Predictions of a model fitted to DFT for possibly hypothetical materials (not simulated directly)

Crystal, Functional, Remark, W_sep [J m⁻²]
"LaSe(100) grown on V2AlC(0001), coincidence cell 2", ML-r2SCAN+rVV10, this method failed a lab check, 2.1